Estimates, from a fitted model

ML-estimated band gap [eV]
Sn1 Te3 Zn1 0.8
Ba1 In2 Te4 1.5
TbPS (Pnma) 1.3
Co1 Ge1 O5 Y1 2.7
N3Se0.95Te0.05S4Cl5 2.6
NdGd2SbO7 4.7
Tl2SeBr6 2.0
monoclinic Na3 O10 P3 Rb2 (C2/c) 6.8
Ag1 Nb1 O7 S2 3.0
monoclinic Cd1 Cl1 O2 Pr1 (P21/m) 3.7
Ca1 O3 Pb1 2.3
GaInS1.9Zn0.1 1.9
Ag1.9Cu0.1Al2Te3S 2.3
Cl1 K2 Te10 1.0
IrMn0.76Ni0.24O3 0.9
Cd2.99Co0.01Sb4O6F6 3.8
Ca0.99Sr0.01B6 1.3
Na2Zr0.2Hf0.8Se3 2.1
NaZnN 1.4
Al0.95In0.05N0.75P0.25 3.1
Tl0.9Sn0.3Ga0.7Se2 1.7
F1 Os1 S1 1.3
Cu2.26CdIn0.74Se4 1.0
Ba3Sn2Tl2Se8 1.7
Ca2GeAg1.7856H0.0744Se2O2 2.0
Mg3Co6Te4Pb2O23 2.5
Ge0.9Sn0.1As 0.8
Ga2 Ni1 Se4 1.2
Cd0.3Zn0.45In2.1Ag0.2Te4 1.0
rhombohedral Sc0.52Si0.48Bi2Te4 (R-3m) 0.27
Cs2SnI4.68Cl1.32 1.6
CuMgS2 1.5